Surrogate-model predictions

{"formula": "CaF2", "sg": "Fm-3m", "case": "K on Ca's site next to interstitial O", "xc": "ML-HSE06 hybrid DFT", "remark": "shallow levels aren't counted", "charge-state transition level (2−/3−) referenced to the VBM [eV]": 5.37}
{"formula": "baddeleyite (zirconium oxide)", "case": "substitutional La impurity at the Zr site next to a substitutional In impurity at the Zr site", "xc": "ML-estimated HSE06 hybrid DFT", "remark": "shallow levels aren't counted", "charge-state transition level (1+/0) referenced to the VBM [eV]": 0.41}